Compound; Symmetry; System; Theory; Surface formation energy [J/m^2]
Au3SnGe2; Cmmm; (100) surface; ML-r2SCAN+rVV10; 0.74
Pt2Ni3La; P6/mmm, no. 191; (11-21) face; ML-r2SCAN meta-GGA; 1.69
Mg5Mn6Fe10B10; C2/c; (100) surface; ML-r2SCAN meta-GGA; 1.99
SnK2P2; Ibam, no. 72; (011) face; ML-r2SCAN meta-GGA; 0.29
CaAgSb; P63/mmc; (0001) surface; ML-r2SCAN meta-GGA; 0.72
La3SbP2; Immm, no. 71; (001) face; ML-r2SCAN+rVV10; 0.76
PbTi2O6; Pbcn; (110) surface; ML-r2SCAN+rVV10; 1.26
Mg4SrTe8; R-3m, no. 166; (01-18) face; ML-r2SCAN+U+rVV10; 0.35